Estimated by a model fitted to DFT

With estimated r²SCAN+rVV10, we obtain for Na(110) on Zr-ended Zr2SnC(0001) (211 MAX structure) (remark: this method has passed no lab check, and failed one on pairs that react) an interfacial cleavage energy of 1.26 J/m².

With estimated r²SCAN+rVV10, we obtain for F-43m ZnSe(100) on P4/nmm LiOH(001) a work of separation (WoS) of 0.32 J/m².

With estimated r²SCAN+rVV10, we obtain for orthorhombic Ti₃B₄(001) grown on cubic FeCo(110) a work of separation (WoS) of 4.09 J/m².

Calculations on tetragonal MnPd(110) grown on cubic CaTe(100) with estimated r²SCAN+rVV10 (remark: this method failed a lab check: work of separation) yield a work of separation (WoS) of 1.09 J/m².

Calculations on hexagonal Na₃P(101̄0) grown on chalcopyrite CuBS₂(103) with estimated r²SCAN+rVV10 yield a work of separation (WoS) of 1.02 J/m².

Calculations on orthorhombic PtGe₂(110) grown on TiSi₂(001) (Fddd) with estimated r²SCAN+rVV10 yield a work of separation (WoS) of 2.09 J/m².

With estimated r²SCAN+rVV10, we obtain for C15 NdPt₂(110) grown on orthorhombic Bi₂SiO₅(100) (remark: this method failed a lab check: work of separation) a work of separation (WoS) of 2.45 J/m².

Calculations on cubic SrPd₂(100) grown on tetragonal WO₃(001) with estimated r²SCAN+rVV10 (remark: this method failed a lab check: work of separation) yield a work of separation (WoS) of 2.34 J/m².

Calculations on tetragonal Co₂B(101) grown on monoclinic Nb₂O₅(001) with estimated r²SCAN+rVV10 (remark: this method failed a lab check: work of separation) yield a work of separation (WoS) of 1.36 J/m².

Calculations on cubic FeCo(110) grown on cubic SrHg(100) with estimated r²SCAN+rVV10 yield a work of separation (WoS) of 2.28 J/m².

Calculations on CoAl(110) in contact with SnO₂(101) (rutile structure) with estimated r²SCAN+rVV10 (remark: this method failed a lab check: a work of adhesion's change between two substrates) yield an interfacial cleavage energy of 2.71 J/m².

With estimated r²SCAN+rVV10, we obtain for Zr(0001) on TiO2(001) (brookite structure) (remark: this method failed a lab check: a work of adhesion's change between two substrates) an interfacial cleavage energy of 2.8 J/m².

With estimated r²SCAN+rVV10, we obtain for hexagonal ZrB₂(112̄0) grown on tetragonal K₂HgO₂(110) (remark: this method failed a lab check: work of separation) a work of separation (WoS) of 2.3 J/m².

With estimated r²SCAN+rVV10, we obtain for F-43m ScPdSb(110) on R-3m KPrS2(10-14) a work of separation (WoS) of 0.78 J/m².

Calculations on rock-salt HoS(100) grown on cubic C(100) with estimated r²SCAN+rVV10 (remark: this method failed a lab check: work of separation) yield a work of separation (WoS) of 2.14 J/m².

Calculations on tetragonal VNi₃(001) grown on body-centered tetragonal In(001) with estimated r²SCAN+rVV10 yield a work of separation (WoS) of 2.88 J/m².

Calculations on MAX-phase Ti₂AlN(0001) grown on tetragonal Hf₂Si(211) with estimated r²SCAN+rVV10 yield a work of separation (WoS) of 4.3 J/m².

Calculations on I4/mmm In(001) on P21212 Pd7Se4(110) with estimated r²SCAN+rVV10 yield a work of separation (WoS) of 2.15 J/m².

Calculations on L10 MnPt(001) grown on bcc Na(100) with estimated r²SCAN+rVV10 yield a work of separation (WoS) of 1.74 J/m².

With estimated r²SCAN+rVV10, we obtain for Na(110) in contact with N-terminated MoN(112̄0) (δ-MoN structure) (remark: this method has passed no lab check, and failed one on pairs that react) an interfacial cleavage energy of 1.49 J/m².

With estimated r²SCAN+rVV10, we obtain for hexagonal Hf₅Ge₃(101̄0) grown on hexagonal WS₂(0001) (remark: this method failed a lab check: work of separation) a work of separation (WoS) of 1.72 J/m².

With estimated r²SCAN+rVV10, we obtain for cubic GaAs(100) grown on monoclinic Gd₃BiO₃(100) a work of separation (WoS) of 1.06 J/m².

With estimated r²SCAN+rVV10, we obtain for Pm-3n Nb3Au(100) on R-3m RbSmO2(10-14) (remark: this method failed a lab check: work of separation) a work of separation (WoS) of 1.62 J/m².

Calculations on Pm-3m PdCu3(111) on Cmcm ZrGe2(010) with estimated r²SCAN+rVV10 yield a work of separation (WoS) of 3.1 J/m².

With estimated r²SCAN+rVV10, we obtain for β-Mg₂V₂O₇(001) grown on triclinic Bi₄O₇(010) a work of separation (WoS) of 0.89 J/m².

With estimated r²SCAN+rVV10, we obtain for L12 Ni₃Si(100) grown on monoclinic ScTaO₄(110) (remark: this method failed a lab check: work of separation) a work of separation (WoS) of 1.47 J/m².

With estimated r²SCAN+rVV10, we obtain for rhombohedral LiPb(101̄1) grown on fcc Au(100) a work of separation (WoS) of 2.04 J/m².

With estimated r²SCAN+rVV10, we obtain for monoclinic Pt₅Se₄(001) grown on rhombohedral KLaTe₂(101̄4) (remark: this method failed a lab check: work of separation) a work of separation (WoS) of 0.84 J/m².

Calculations on cubic YbHg(100) grown on cubic V₃Si(100) with estimated r²SCAN+rVV10 yield a work of separation (WoS) of 2.4 J/m².

With estimated r²SCAN+rVV10, we obtain for cubic Li₃Sb(111) grown on fluorite ThO₂(111) a work of separation (WoS) of 0.62 J/m².

Calculations on α-Pa(101) grown on cubic NaBr(100) with estimated r²SCAN+rVV10 (remark: this method failed a lab check: work of separation) yield a work of separation (WoS) of 0.66 J/m².

Calculations on rhombohedral NaNO₃(101̄4) grown on chalcopyrite CaGeN₂(100) with estimated r²SCAN+rVV10 yield a work of separation (WoS) of 0.77 J/m².